| Compound | Symmetry | Functional | Result |
|---|---|---|---|
| Rb2RuCl6 | P-1 | ML-r2SCAN+rVV10 | mh* 7.1 m_e |
| film of Ar (100) on tetragonal ZrO2 (001) | - | ML-r2SCAN+rVV10 with HSE06 band edges | valence band lineup (Ar measured from ZrO2) -2.33 eV |